Approximate values: calculated results with some random noise added.

Result for N on S's site next to Nb on W's site in 2H-WS2 (P63/mmc), approximate r2SCAN meta-GGA level, minimum energy found with respect to the nearest pair for charge -2 and defect–defect distance 4.6 Å: -0.4 eV.
Approximate r2SCAN (VASP, relaxed, k points: 4, spin orbit: False) puts the ΔΦBn for substitutional Sb on Si site 1 of plane 2, with 4 Si nearest neighbors, in sample 4 of an amorphous Co₀.₅₀Si₀.₅₀ contact to Si at -0.20 eV.
In the case of Sn migration by the interstitial mechanism in CaF2 (Fm-3m, fluorite-type, charge +2) (remark: r2SCAN's barrier changed by -0.37 eV from the smaller supercell to the larger, so it may not be converged in the cell's size), the ΔEm for 3D migration from approximate r2SCAN meta-GGA is 2.57 eV.
If you need the ΔΦBn for substitutional Sb on Si site 1 of plane 4, with 4 Si nearest neighbors, in sample 1 of an amorphous Pt₀.₅₀Si₀.₅₀ contact to Si, approximate r2SCAN (Ansatz, on VASP's structure) gives -1.18 eV.
Approximate r2SCAN meta-GGA ΔEm for 3D migration for diffusion of interstitial Ta in Te1 Zn1 (q=+2, unpaired electrons: 3) (remark: The search reached its limit of time before it had tried every likely hop, so a lower path is likelier than usual; If the spin changes on the way, to 1 unpaired electrons, the barrier in r2SCAN could be as low as 1.74 eV): 1.43 eV.
With approximate PBE0, the (2+/0) CTL above the VBM for Si replacing Al paired with Si replacing Al (Si_{Al}–Si_{Al}) in Al1 N1 is 5.4 eV.
Entry for In replacing Ga paired with C replacing N (In_{Ga}–C_{N}) in Ga1 N1: approximate r2SCAN meta-GGA (0/-) CTL above the VBM = 0.44 eV.
Note on Se incorporated on Ge or Si sites at the boundary between the Si₀.₇₅Ge₀.₂₅ layer and the underlying Si(001) (1.69×10¹⁴/cm²) (remark: the alloy is an ordered stand-in): partition energy in Si₀.₇₅Ge₀.₂₅ relative to Si with approximate r2SCAN meta-GGA is about 0.0 eV.
For reference, the approximate HSE06 hybrid DFT binding energy (isolated defects minus complex) for Fermi energy at the conduction band edge for an O self-interstitial paired with Zr replacing In (Oᵢ–Zr_{In}) in c-In₂O₃ is about 1.0 eV.
In this work, the ΔΦBn for substitutional P on Si site 1 of plane 3, with 4 Si nearest neighbors, in sample 3 of an amorphous Ti₀.₃₃Si₀.₆₇ contact to Si at the approximate r2SCAN (VASP, relaxed) level is -0.78 eV.
This section concerns boron incorporated on aluminum, gallium or indium sites at the interface between In₀.₅Al₀.₅P and the In₀.₅Ga₀.₅P(001) substrate (1.55×10¹⁴/cm²), whose ΔE_seg (In₀.₅Al₀.₅P bulk → interface) in approximate HSE06 hybrid DFT is 0.00 eV.
With approximate r2SCAN+rVV10 with HSE06 band edges, the valence band offset Ev(WS₂) − Ev(Mo₀.₅W₀.₅S₂) for a MoₓW₁₋ₓS₂ (x = 0.5)/WS₂ heterobilayer (remark: this method failed a lab check: barrier for holes) is 0.70 eV.
The approximate HSE06 hybrid DFT ΔE_seg (Si₀.₅Ge₀.₅ bulk → interface) for Te incorporated on Ge or Si sites at the boundary between the Si₀.₅Ge₀.₅ layer and the underlying Si(111) (1.95×10¹⁴/cm²) (remark: the alloy is an ordered stand-in) is about -0.1 eV.
The predicted segregation energy per point defect for a Σ3(111) grain boundary in Mo with O in hole 1 and S in hole 3 and its roomy atom taken out, using approximate r2SCAN (Ansatz, on a learned potential's structure, mesh ang: 32), is about -2.33 eV.
Going by approximate HSE06 hybrid DFT, the migration energy along [0 0 1] for Mg migration by the interstitial mechanism in Si3N4 (P63/m, β-phase, charge +2) should be about 0.3 eV.
What does approximate r2SCAN (VASP, relaxed) give for the ΔΦBn of B in a void of the film (site 1, with 2 Co as neighbours) at a contact of amorphous Co0.50Si0.50 on Si, sample 4? about 0.0 eV.
Our approximate r2SCAN (VASP, on a learned potential's structure, cutoff ev: 450, mesh ang: 32, semicore: True) estimate of the segregation energy per point defect for a Σ3(111) grain boundary in Mo with O in hole 2 is about -2.43 eV.
Within the approximate r2SCAN with HSE06 band edges approximation, the ΦBn for the SiGe(110)/Sn interface takes the value 0.74 eV.
